1. single-layer ZrSe$_3$ in contact with TiN(110): ML-r2SCAN+rVV10 unrelaxed work of separation 2.3 J/m²
2. monolayer ZrNCl on Ti(0001): ML-r2SCAN+rVV10 unrelaxed work of separation 1.6 J/m²
3. single-layer WSSe (S side down) in contact with Ni(111): ML-r2SCAN+rVV10 unrelaxed work of separation 1.3 J/m²
4. monolayer α-In2Se3 (octahedral In down) on NiSi2(111): ML-r2SCAN+rVV10 unrelaxed work of separation 0.8 J/m²
5. monolayer BiOCl on Ti3C2Cl2: ML-r2SCAN+rVV10 unrelaxed work of separation 0.2 J/m²
6. single-layer BiOCl in contact with Sb(0001): ML-r2SCAN+rVV10 unrelaxed work of separation 0.2 J/m²
7. single-layer BiOCl in contact with HfTe$_2$: ML-r2SCAN+rVV10 unrelaxed work of separation 0.2 J/m²
8. monolayer BiOCl on CoSi2(110): ML-r2SCAN+rVV10 unrelaxed work of separation 0.3 J/m²
9. single-layer WS$_2$ in contact with VN(100): ML-r2SCAN+rVV10 unrelaxed work of separation 0.6 J/m²
10. single-layer ZrS$_3$ in contact with Au(111): ML-r2SCAN+rVV10 unrelaxed work of separation 0.5 J/m²
11. single-layer phosphorene in contact with Y(0001): ML-r2SCAN+rVV10 unrelaxed work of separation 3.9 J/m²
12. single-layer antimonene in contact with Hf(0001): ML-r2SCAN+rVV10 unrelaxed work of separation 1.9 J/m²
13. single-layer HfS$_2$ in contact with VN(100): ML-r2SCAN+rVV10 unrelaxed work of separation 0.8 J/m²
14. single-layer Sb$_2$Te$_3$ in contact with Zn(10$\bar{1}$0): ML-r2SCAN+rVV10 unrelaxed work of separation 0.4 J/m²
15. single-layer MoSSe (S side down) in contact with In(101): ML-r2SCAN+rVV10 unrelaxed work of separation 0.5 J/m²
16. single-layer TiS$_3$ in contact with Al(100): ML-r2SCAN+rVV10 unrelaxed work of separation 2.4 J/m²
17. single-layer ZrSe$_2$ in contact with PtTe: ML-r2SCAN+rVV10 unrelaxed work of separation 0.3 J/m²
18. monolayer GeS on Ti(10-11): ML-r2SCAN+rVV10 unrelaxed work of separation 5.4 J/m²
19. single-layer SnSe in contact with Ir(111): ML-r2SCAN+rVV10 unrelaxed work of separation 1.8 J/m²
20. single-layer Sb$_2$Te$_3$ in contact with Pb(111): ML-r2SCAN+rVV10 unrelaxed work of separation 0.4 J/m²
21. single-layer HfSe$_2$ in contact with IrO$_2$(110): ML-r2SCAN+rVV10 unrelaxed work of separation 0.4 J/m²
22. monolayer GeSe on NbN(100): ML-r2SCAN+rVV10 unrelaxed work of separation 1.6 J/m²
23. monolayer Sb2Te3 on Re(0001): ML-r2SCAN+rVV10 unrelaxed work of separation 1.8 J/m²
24. single-layer MoSSe (S side down) in contact with Pb(111): ML-r2SCAN+rVV10 unrelaxed work of separation 0.5 J/m²
25. single-layer Bi$_2$Te$_3$ in contact with Ru(10$\bar{1}$1): ML-r2SCAN+rVV10 unrelaxed work of separation 3.0 J/m²
26. single-layer BiOCl in contact with Sn(100): ML-r2SCAN+rVV10 unrelaxed work of separation 0.3 J/m²
27. single-layer ZrNCl in contact with As(0001): ML-r2SCAN+rVV10 unrelaxed work of separation 0.2 J/m²
28. single-layer MoSi$_2$N$_4$ in contact with Cu(111): ML-r2SCAN+rVV10 unrelaxed work of separation 0.4 J/m²
29. monolayer PtS2 on As(0001): ML-r2SCAN+rVV10 unrelaxed work of separation 0.3 J/m²
30. monolayer WS2 on Bi(01-12): ML-r2SCAN+rVV10 unrelaxed work of separation 0.3 J/m²
31. single-layer MoTe$_2$ in contact with Sc(0001): ML-r2SCAN+rVV10 unrelaxed work of separation 1.6 J/m²
32. monolayer BiOI on PdBi2: ML-r2SCAN+rVV10 unrelaxed work of separation 0.3 J/m²